Within ML-r2SCAN with HSE06 band edges, the TiP/SiGe (001) metal-semiconductor junction (remark: this method failed a lab check) is found to have a Schottky barrier to the conduction band of 0.58 eV.